# Properties predicted by machine learning for possibly hypothetical materials

According to ML-hybrid DFT (HSE06), amorphous Mg49Si37Sr14 oxide (remark: a learned potential made the glass) has a predicted gap with tail states of 5.2 eV.
According to ML-DFT (r2SCAN), 60.2SiO2·29.6TiO2·8.2SrO·2La2O3 glass (remark: a learned potential made the glass) has a predicted gap with tail states of 3.3 eV.